ML-r2SCAN predicts that Al7N8Sc (space group Cm, No. 8) has a linear pressure coefficient of Eg of 38 meV/GPa.